Estimated by a model fitted to DFT

estimated r2SCAN+rVV10 run on Pm-3m ScRh3(110) on Pm-3m KMgF3(100) (remark: this method failed a lab check: work of separation) finished: work of separation = 0.95 J/m2
estimated r2SCAN+rVV10 run on WB (001)/RuO2 (110) interface finished: work of separation = 2.6 J/m2
estimated r2SCAN+rVV10 run on Pnma TiB(001) on Fm-3m CaSe(100) (remark: this method failed a lab check: work of separation) finished: work of separation = 1.41 J/m2
estimated r2SCAN+rVV10 run on I4/mcm Cr5B3(101) on P21/m ZrSe3(001) (remark: this method failed a lab check: work of separation) finished: work of separation = 2.4 J/m2